Estimates for ideal, clean interfaces

| compound | functional | remark | work of separation [J/m²] |
|---|---|---|---|
| P63/mmc VP(10-10) on P4/nmm LaCuOS(001) | ML-r²SCAN+rVV10 | this method failed a lab check: work of separation | 1.35 |
| tetragonal CuInS2(110)/tetragonal CdZnTe2(100) [zincblende (110)] stack | ML-r²SCAN+rVV10 | - | 0.39 |
| orthorhombic TiB(210)/tetragonal Ta2B(101) stack | ML-r²SCAN+rVV10 | - | 4.57 |
| Cmcm TaB(010) on P6/mmm La10Si8O3(10-10) | ML-r²SCAN+rVV10 | - | 3.42 |
| tetragonal W5Si3(110)/tetragonal IrO2(101) stack | ML-r²SCAN+rVV10 | - | 3.92 |
| I4/mcm Co2B(101) on Pmmn Ag3Sn(100) | ML-r²SCAN+rVV10 | - | 2.5 |
| orthorhombic PtGe2(110)/tetragonal LaOF(100) stack | ML-r²SCAN+rVV10 | this method failed a lab check: work of separation | 1 |
| monoclinic Cu6Sn5(100)/cubic KZnF3(110) stack | ML-r²SCAN+rVV10 | this method failed a lab check: work of separation | 0.5 |